## Ni$_{2}$P$_{2}$Zn$_{3}$Sn in I$\bar{4}$2d, (110) face
ML-r2SCAN results
adsorption energy of CO calculated with the r²SCAN functional: -1.07 eV